Estimated by a model fitted to DFT

surrogate r2SCAN+rVV10 gives the Hf$_3$Si$_2$(100) [P4/mbm]/TmAu(110) [Pm$\bar{3}$m] interface an interface separation energy of 2.77 J/m^2.
surrogate r2SCAN+rVV10 predicts that the BaAg$_5$(11$\bar{2}$1) [P6/mmm]/NbTe$_2$(10$\bar{1}$) [C2/m] interface has an interface separation energy of 0.97 J/m^2.
surrogate r2SCAN+rVV10 predicts that the PdAs$_2$(110) [Pa$\bar{3}$]/NiFe$_2$O$_4$(100) [Imma] [spinel (110)] interface (remark: this method failed a lab check: work of separation) has an interface separation energy of 1.44 J/m^2.
surrogate r2SCAN+rVV10 gives Pnma Fe3C(110) on P6/mmm TiB2(10-11) an interface separation energy of 4.19 J/m^2.
surrogate r2SCAN+rVV10 gives the Nb$_2$C(011) [Pnma]/SiO$_2$(110) [I$\bar{4}$2d] interface (remark: this method failed a lab check: work of separation) an interface separation energy of 1.83 J/m^2.
surrogate r2SCAN+rVV10 predicts that the SrRuO$_3$(010) [Pnma]/NdCd(100) [Pm$\bar{3}$m] interface has an interface separation energy of 5.45 J/m^2.
surrogate r2SCAN+rVV10 predicts that P63/mmc Sm(0001) on F-43m GaN(111)A (remark: this method failed a lab check: work of separation) has an interface separation energy of 3.64 J/m^2.
surrogate r2SCAN+rVV10 gives the TiAl$_3$(112) [I4/mmm]/ZrSi(001) [Cmcm] interface an interface separation energy of 2.88 J/m^2.
surrogate r2SCAN+rVV10 gives the ZrSe$_3$(001) [P2$_1$/m]/AgCl(110) [Fm$\bar{3}$m] interface an interface separation energy of 0.58 J/m^2.
surrogate r2SCAN+rVV10 gives the Ti$_3$B$_4$(001) [Immm]/InSb(110) [F$\bar{4}$3m] interface (remark: this method failed a lab check: work of separation) an interface separation energy of 1.94 J/m^2.
surrogate r2SCAN+rVV10 gives the LaPb$_3$(111) [Pm$\bar{3}$m]/CaMg$_2$As$_2$(0001) [P$\bar{3}$m1] interface (remark: this method failed a lab check: work of separation) an interface separation energy of 0.74 J/m^2.
surrogate r2SCAN+rVV10 gives the ZrW$_2$(110) [Fd$\bar{3}$m]/Ni$_3$B(011) [Pnma] interface an interface separation energy of 6.35 J/m^2.
surrogate r2SCAN+rVV10 gives I4/mcm Ta2B(101) on Pm-3m TaIr3(110) an interface separation energy of 7.26 J/m^2.
surrogate r2SCAN+rVV10 gives the LaBi(100) [Fm$\bar{3}$m]/Co$_2$MnSi(111) [Fm$\bar{3}$m] interface an interface separation energy of 2.32 J/m^2.
surrogate r2SCAN+rVV10 predicts that the WN(0001) [P$\bar{6}$m2]/Pt$_6$Si$_5$(001) [P2$_1$/m] interface has an interface separation energy of 4.66 J/m^2.
surrogate r2SCAN+rVV10 gives Pb(001) bonded to HfO$_2$(001) (baddeleyite type) (remark: this method failed a lab check: a work of adhesion's change between two substrates) a work of interfacial separation per unit area of 0.53 J/m^2.
surrogate r2SCAN+rVV10 predicts that the Sm(0001) [P6$_3$/mmc]/Mo$_5$Ge$_3$(110) [I4/mcm] interface has an interface separation energy of 3.45 J/m^2.
surrogate r2SCAN+rVV10 gives the Bi$_2$O$_3$(010) [P2$_1$/c]/PdF$_4$(100) [Fdd2] interface an interface separation energy of 1.48 J/m^2.
surrogate r2SCAN+rVV10 predicts that the InGaAs$_2$(100) [P$\bar{4}$m2] [zincblende (110)]/LaYO$_3$(100) [Pnma] interface has an interface separation energy of 1.41 J/m^2.
surrogate r2SCAN+rVV10 predicts that I4/mcm W2B(001) on Pm-3m NdZn(100) has an interface separation energy of 3.71 J/m^2.
surrogate r2SCAN+rVV10 predicts that the TiAl$_3$(101) [I4/mmm]/LuNbO$_4$(110) [C2/c] interface (remark: this method failed a lab check: work of separation) has an interface separation energy of 1.36 J/m^2.
surrogate r2SCAN+rVV10 predicts that the MnPt(101) [P4/mmm]/YB$_2$(10$\bar{1}$1) [P6/mmm] interface has an interface separation energy of 2.93 J/m^2.
surrogate r2SCAN+rVV10 gives the ZrTe$_2$(0001) [P$\bar{3}$m1]/SnSe$_2$(0001) [P$\bar{3}$m1] interface (remark: this method failed a lab check: work of separation) an interface separation energy of 0.32 J/m^2.
surrogate r2SCAN+rVV10 predicts that the ZrN(100) [Fm$\bar{3}$m]/BaI$_2$(100) [Pnma] interface (remark: this method failed a lab check: work of separation) has an interface separation energy of 0.49 J/m^2.